Provenance: each value below was estimated by a machine-learned model emulating the named method, and none was calculated or measured. Some random noise has been added.

Property: complex binding energy (neutral defects, > 0 is attractive); system: C on Ti's site next to interstitial Na in anatase TiO2 (I41/amd); surrogate DFT-HSE06 value: 1.7 eV.
With exchange and correlation described by surrogate DFT-HSE06, the E_bind for neutral defects (energy cost of separating the pair) for a vacancy–chromium defect pair (Va_Cu–Cr_i) in cuprite (Cu2O) is 3.77 eV.
The E_b (neutral defects, positive if bound) that surrogate DFT-HSE06 assigns to the Ba–C complex (Ba_Al–Cᵢ) in rhombohedral perovskite LaAlO₃ is 1.6 eV.
The E$_b$ for neutral pair from neutral constituents (positive means attraction) that surrogate DFT-HSE06 assigns to boron on the aluminum site neighboring sulfur on the nitrogen site in wurtzite AlN is about 2.5 eV.
As for the (Cd(Zr) + Sc(Si)) complex in zircon-type ZrSiO4, the binding energy Eb (positive = bound) for neutral pair from neutral constituents with surrogate DFT-HSE06 comes out at 0.0 eV.
We consider P on Se's site next to Zr on Zn's site in zinc-blende ZnSe (F-43m), for which the surrogate DFT-HSE06 complex binding energy (energy cost of separating the pair) for neutral pair from neutral constituents is about 2.72 eV.
Within surrogate DFT-HSE06, the E$_b$ (> 0 is attractive) for neutral pair from neutral constituents for a pair made of a substitutional B impurity at the Zn site and a substitutional Br impurity at the Te site in ZnTe (F-43m) comes to about 0.4 eV.
Modelling interstitial H next to interstitial S in ZnTe (F-43m) with surrogate DFT-HSE06, one finds that the E_b for neutral pair from neutral constituents (positive means attraction) is about 2.1 eV.
Next is a Cr_Si-V_C pair in 4H-SiC, where surrogate DFT-HSE06 puts the complex binding energy (energy released on pairing) for neutral defects at 2.9 eV.
For the complex binding energy (neutral defects, > 0 is attractive) of a vacancy of O next to Ru on La's site in hexagonal La2O3 (P-3m1), surrogate DFT-HSE06 yields 1.4 eV.
The entry for a germanium vacancy complexed with strontium on the germanium site in rutile GeO2 (P4_2/mnm, no. 136) records the surrogate DFT-HSE06 binding energy (positive if they attract) (between neutral defects) as 1.4 eV.
The entry for Mo replacing Ga next to N replacing As in cubic gallium monoarsenide records the surrogate DFT-HSE06 binding energy (positive if they attract) (between neutral defects) as about 1.1 eV.
Modelling the Be-C pair (Be(Mg)–C(i)) in rock-salt MgO with surrogate DFT-HSE06, one finds that the E_bind for neutral pair from neutral constituents (energy cost of separating the pair) is 1.8 eV.
With the surrogate DFT-HSE06 functional, the binding energy (neutral defects, > 0 is attractive) for lithium at an interstitial site neighboring a fluorine substitutional on oxygen in quartz-type GeO₂ works out to 0.27 eV.
The entry for the silver-vacancy pair (Ag(i)–V(O)) in rock-salt magnesium monoxide records the surrogate DFT-HSE06 binding energy (positive if they attract) (between neutral defects) as about 5.9 eV.
The short answer is that the surrogate DFT-HSE06 binding energy E<sub>b</sub> (neutral defects, positive = bound) for the Zr interstitial next to the Co interstitial (Zr<sub>i</sub>–Co<sub>i</sub>) in monoclinic HfO<sub>2</sub> is 0.2 eV.
Checked the surrogate DFT-HSE06 binding energy (positive if they attract) (between neutral defects) for Bi on O's site next to interstitial Hf in alpha-quartz GeO2 (P3121) and got 1.34 eV.
